A (10$\bar{1}$1) slab of ordered Hf$_{0.8}$Zr$_{0.2}$N (R$\bar{3}$m) was studied in ML-BEEF-vdW, on RPBE's structures, where its adsorption energy of O by BEEF-vdW equals -2.2 eV.